Machine-learning estimates, not calculations

surrogate r2SCAN+rVV10 predicts that tetragonal ZrSiSe (001) on a tetragonal MoB (001) substrate has a work of separation of 0.71 J/m².
surrogate r2SCAN+rVV10 gives cubic Mo (100) on a rhombohedral TlSbTe2 (10-14) substrate (remark: this method failed a lab check: work of separation) a work of separation of 3.2 J/m².